Estimates only: a machine-learned model predicted what each named method would give, and no value below is a calculation or measurement. Some random noise has been added.

The ML-estimated HSE06 prediction for the pair binding energy (neutral charge states, negative if unbound) of a defect pair in SiGe with one Ru atom in an interstitial position next to a single Ba atom replacing Si is 2.59 eV.
Estimated interstitial detachment energy (cost of moving the added interstitial far from the cluster, all species neutral) for a vacant site bordered by two P in substitutional positions in germanium with the Mn_i defect attached (ML-estimated HSE06): 3.3 eV.
The ML-estimated HSE06 result for the defect-pair binding energy (all species neutral, positive for attraction) of a single Li atom replacing Hf adjacent to Br on the O sublattice in polar orthorhombic HfO2 is 7.0 eV.
For Au at a site normally held by W with an added B atom on top of the layer as its nearest neighbour in monolayer WSe2, the pair stabilization energy (energy saved by combining two neutral defects into a neutral complex) expected from ML-estimated HSE06 is 2.8 eV.
Checked the ML-estimated r2SCAN dopant segregation energy (best interface site relative to the semiconductor interior, negative if the interface is preferred) for Ge on a host lattice site in the interfacial region of CoSi/Si(110) (remark: an idealized interface) and got about -0.1 eV.
The ML-estimated r2SCAN result for the dopant segregation energy of Li at an interstitial site at the buried interface of LaPt2-covered Ge(111) (remark: an idealized interface) is -0.7 eV.
System: Hf occupying one Si site directly beside Sb occupying one C site in 4H-SiC; functional: ML-estimated HSE06; binding energy (separated minus paired, all defects neutral): 0.03 eV.
If you need the binding energy (cost of moving the two defects far apart, all species neutral) for the 1NN complex of an interstitial Pd atom with Pd substituting for Si in SiGe (F-43m), ML-estimated HSE06 gives about 1.9 eV.
Next is a film of Mo(110) on ZrC(110) (rock salt structure) with 0.56 ML of Cl at the interface (remark: not checked against measurements), where ML-estimated r2SCAN puts the relaxed work of separation (impurity left on the energetically preferred surface) at about 0.7 J/m².
[ML-estimated r2SCAN] The separation energy per unit area (after relaxation, impurity kept on the side that minimizes the energy) for Pd(111) on MoB2(10-14) (rhombohedral MoB2 structure) with a sheet density of 8.6e14 O atoms per cm² between them (remark: not checked against measurements) is 0.9 J/m².
Entry for a substitutional Ga atom at the Pd5B2 (relaxed from COD 1525620)/Ge(001) interface (remark: an idealized interface): ML-estimated r2SCAN segregation energy (best interface site versus semiconductor bulk, negative values favour pile-up) = -0.78 eV.
At the ML-estimated HSE06 level, the pairwise binding energy for the 1NN complex of an extra F atom between lattice sites with an interstitial vanadium atom in SiGe (F-43m) (remark: all defects neutral) is about 1.06 eV.
The ML-estimated HSE06 result for the pair binding energy (energy of the isolated neutral defects minus that of the neutral pair) of the Ru interstitial with the B interstitial as its nearest neighbour in SiGe is 1.8 eV.
For a system consisting of SrTiO3 containing a vacant O site and Nb at a site normally held by Ti as nearest neighbours (remark: all defects neutral), the ML-estimated HSE06 binding energy is -0.1 eV.
When an interface between Pb and Si(001) containing substitutional Zn on the Si site (remark: an idealized interface) is treated with ML-estimated r2SCAN, the minimum segregation energy (interface minus semiconductor interior, at the most favourable site) is -1.1 eV.
